Properties predicted by machine learning for materials that may not exist (not calculations):

formula  space group  case  functional  result
monoclinic MgNb₂O₄Si  Pc  carriers: holes  ML-HSE06 with spin-orbit coupling where it matters, averaged at 300 K, over all directions  HSE06 mean hole effective mass mh* 0.8 mₑ
monoclinic Ag₂Cs₂PuSe₄  C2/m  -  ML-r2SCAN+rVV10  hole effective mass 1.3 mₑ
triclinic Ca₂HO₉P₃  P1  -  ML-DFT-r2SCAN  hole effective mass 13 mₑ
triclinic Cu₃GeLi₅O₁₂Ti₃  P-1  -  ML-DFT-r2SCAN  hole effective mass 5 mₑ
tetragonal CuCl₂ (copper(II) chloride)  P4/ncc  -  ML-r2SCAN+rVV10  hole effective mass 5 mₑ
K4Be3O5  C2/c  -  ML-DFT-r2SCAN  hole effective mass 11 mₑ
Sr3Cr2Ge3O12  Ia-3d  -  ML-r2SCAN+rVV10  hole effective mass 8 mₑ
monoclinic AuCuSe₂Sr  C2/m  -  ML-DFT-r2SCAN  hole effective mass 0.6 mₑ
tetragonal Co₇O₁₂Pt₂  I4₁/a  -  ML-r2SCAN+U  hole effective mass 5 mₑ
orthorhombic Ga₂H₂O₆S  Pnma  -  ML-r2SCAN+rVV10  hole effective mass 4 mₑ
HoSeF  Pnma  -  ML-DFT-r2SCAN  hole effective mass 0.7 mₑ
monoclinic As₂GeO₇  P2₁/c  -  ML-r2SCAN+rVV10  hole effective mass 8 mₑ